Output of a DFT surrogate.

## Mg2SbN3 (Cmc21)
ML-DFT-r2SCAN results
maximum phonon gap width Δω_max: 46 cm^-1

## K₆Rb₃La₂SbF₁₈ (C2/c, monoclinic)
ML-r²SCAN+rVV10 results
maximum phonon gap width Δω_max: 14 cm^-1

## U₂O₃Cl₄ (C2/m, monoclinic)
ML-DFT-r2SCAN results
maximum phonon gap width Δω_max: 147 cm^-1

## SrY₂Te₄ (Cmcm, orthorhombic)
ML-r²SCAN+rVV10 results
maximum phonon gap width Δω_max: 1 cm^-1

## Mg₂ZnTeO₆ (R3, rhombohedral)
ML-DFT-r2SCAN results
maximum phonon gap width Δω_max: 33 cm^-1

## Ba₃LaSi₂BiO₁₃ (R3̄c, rhombohedral)
ML-DFT-r2SCAN results
maximum phonon gap width Δω_max: 170 cm^-1

## LaBiO3 (R3c)
ML-DFT-r2SCAN results
maximum phonon gap width Δω_max: 23 cm^-1

## PbBiO₂Cl (Pnma, orthorhombic)
ML-r²SCAN+rVV10 results
maximum phonon gap width Δω_max: 11 cm^-1

## Sc2GeSe (R-3m)
ML-DFT-r2SCAN results
maximum phonon gap width Δω_max: 1 cm^-1

## Ba4Ca3GeSe8 (P21)
ML-r²SCAN+rVV10 results
maximum phonon gap width Δω_max: 5 cm^-1

## ZnSiP₂ (Pna2₁, orthorhombic)
ML-r²SCAN+rVV10 results
maximum phonon gap width Δω_max: 50 cm^-1

## Mg₃WN₄ (Pmn2₁, orthorhombic)
ML-DFT-r2SCAN results
maximum phonon gap width Δω_max: 139 cm^-1

## Ca₂FeOsO₆ (P2₁/m, monoclinic)
ML-r²SCAN+U results
maximum phonon gap width Δω_max: 55 cm^-1

## NiIrWO₆ (P3̄1c, trigonal)
ML-r²SCAN+U results
maximum phonon gap width Δω_max: 69 cm^-1

## MgAs₂SiN₄ (I4̄2m, tetragonal)
ML-DFT-r2SCAN results
maximum phonon gap width Δω_max: 98 cm^-1

## WOBr₄ (I4, tetragonal)
ML-r²SCAN+rVV10 results
maximum phonon gap width Δω_max: 306 cm^-1

## NiIn₃O₆ (P1̄, triclinic)
ML-r²SCAN+U results
maximum phonon gap width Δω_max: 2 cm^-1

## LaAu₃O₆ (C2/m, monoclinic)
ML-DFT-r2SCAN results
maximum phonon gap width Δω_max: 72 cm^-1

## CaZnSiO₄ (Pnma, orthorhombic)
ML-DFT-r2SCAN results
maximum phonon gap width Δω_max: 186 cm^-1

## BaTi₆O₁₃ (C2/m, monoclinic)
ML-DFT-r2SCAN results
maximum phonon gap width Δω_max: 5 cm^-1

## Y3AuSe6 (P-1)
ML-DFT-r2SCAN results
maximum phonon gap width Δω_max: 2 cm^-1

## TlVO₃ (P1̄, triclinic)
ML-r²SCAN+rVV10 results
maximum phonon gap width Δω_max: 127 cm^-1

## CaLaAsTe (R3m, rhombohedral)
ML-r²SCAN+rVV10 results
maximum phonon gap width Δω_max: 0 cm^-1

## Ca₂CdO₃ (C2/c, monoclinic)
ML-r²SCAN+U results
maximum phonon gap width Δω_max: 0 cm^-1

## Ba₄SnI₄ (R3̄, rhombohedral)
ML-r²SCAN+rVV10 results
maximum phonon gap width Δω_max: 6 cm^-1

## Mg₁₅CdZn₈Se₁₆S₈ (P1, triclinic)
ML-r²SCAN+rVV10 results
maximum phonon gap width Δω_max: 21 cm^-1

## Na₃WO₃I₃ (P2₁/c, monoclinic)
ML-DFT-r2SCAN results
maximum phonon gap width Δω_max: 371 cm^-1

## TlNd₂CuSe₄ (Cmcm, orthorhombic)
ML-r²SCAN+rVV10 results
maximum phonon gap width Δω_max: 5 cm^-1

## Ba₂InF₈ (C2/m, monoclinic)
ML-DFT-r2SCAN results
maximum phonon gap width Δω_max: 44 cm^-1

## CuNiTiO4 (Imma)
ML-r²SCAN+U results
maximum phonon gap width Δω_max: 0 cm^-1

## Ba₂NiF₆ (P1̄, triclinic)
ML-r²SCAN+U results
maximum phonon gap width Δω_max: 15 cm^-1

## CsAg₃Hg₂Ge₂Se₄S₄ (C2, monoclinic)
ML-DFT-r2SCAN results
maximum phonon gap width Δω_max: 59 cm^-1